However they are worded, all statements below give machine-learned estimates of the named method's results, not calculations or measurements. Some random noise has been added.

When a substitutional Te atom at the interface of Si(111) with an overlayer of NbNi3 (remark: an idealized interface) is treated with ML-predicted r2SCAN, the best-site segregation energy (interface minus semiconductor interior) is -1.2 eV.
The ML-predicted r2SCAN value of the segregation energy for YSb on Si(001) with the Zn_i defect at the interface (remark: an idealized interface) is -2.0 eV.
If you need the segregation energy per atom (most stable interface position minus a position inside the semiconductor) for an extra Pt atom between lattice sites at the Si(110) face beneath a layer of NbH2 (relaxed from COD 9009022) (remark: an idealized interface), ML-predicted r2SCAN gives -2.7 eV.
Property: segregation energy (negative when the best interface site is more stable than a site inside the semiconductor); system: an interstitial Ag atom at the interface of NbC on Si(001) (remark: an idealized interface); ML-predicted r2SCAN value: about -1.78 eV.
Method: ML-predicted r2SCAN; property: segregation energy (best interface site versus semiconductor bulk, negative values favour pile-up); structure: the HfGe/Si(111) interface with one Ga atom in place of a host Si atom (remark: an idealized interface); value: -1.1 eV.
ML-predicted r2SCAN minimum segregation energy (interface minus semiconductor interior, at the most favourable site) for the Ca2N/Si(111) heterointerface hosting Bi occupying one Si site (remark: an idealized interface): -1.5 eV.
The bulk-to-interface transfer energy (dopant energy at the best interface site minus that in the semiconductor) for an interstitial Fe atom where amorphous TiZrO4 meets Ge(001) (remark: an idealized interface; a learned potential made the glass), according to ML-predicted r2SCAN, is about -1.6 eV.
The ML-predicted r2SCAN value of the segregation energy (minimum dopant energy over interface sites minus its energy within the semiconductor) for substitutional Bi on the Si site at the interface of Mg (hcp) on Si(111) (remark: an idealized interface) is -1.15 eV.
Within the ML-predicted r2SCAN approximation, the dopant segregation energy (best interface site relative to the semiconductor interior, negative if the interface is preferred) for the Pd interstitial at the plane of contact between TaSi2 and Ge(111) (remark: an idealized interface) takes the value -2.27 eV.
Method: ML-predicted r2SCAN; property: best-site segregation energy (interface minus semiconductor interior); structure: the F_i defect at the Si(111) face beneath a layer of ScSi (CrB type) (remark: an idealized interface); value: -2.01 eV.
The segregation energy (best interface site versus semiconductor bulk, negative values favour pile-up) that ML-predicted r2SCAN assigns to a substitutional Mg atom where GdSi2 meets Si(001) (remark: an idealized interface) is about -2.51 eV.
For the Ir2Si/Si(110) interface with Zn on the Si sublattice (remark: an idealized interface), the segregation energy (best interface site versus semiconductor bulk, negative values favour pile-up) at the ML-predicted r2SCAN level of theory is -1.6 eV.
For a system consisting of interstitial F located at the SiGe(110)/Tl boundary (remark: an idealized interface), the ML-predicted r2SCAN dopant segregation energy (best interface site relative to the semiconductor interior, negative if the interface is preferred) is -2.25 eV.
The ML-predicted r2SCAN prediction for the interfacial segregation energy (energy at the preferred interface site, taking the semiconductor interior as zero) of the Pd interstitial at the Pt/Ge(110) interface (remark: an idealized interface) is about -2.2 eV.
In the case of the Si_Ge substitutional defect at the interface that Ge(110) forms with Er3Si5 (AlB2 type with ordered vacancies) (remark: an idealized interface), the best-site segregation energy (interface minus semiconductor interior) from ML-predicted r2SCAN is about 0.10 eV.
If you need the interface segregation energy (lowest-energy interface site minus semiconductor bulk site) for the ScSi/Ge(001) interface with substitutional Sb (remark: an idealized interface), ML-predicted r2SCAN gives -1.8 eV.
We report the ML-predicted r2SCAN interface segregation energy (referenced to the dopant inside the semiconductor, negative if the best interface site attracts it) for an interstitial Cr atom at the Si(001) face beneath a layer of Ta2Si (CuAl2 type) (remark: an idealized interface) as about -2.4 eV.
Within the ML-predicted r2SCAN approximation, the interfacial segregation energy for a single Ta interstitial at the boundary between Si(001) and a film of HfH2 (remark: an idealized interface) takes the value -1.8 eV.
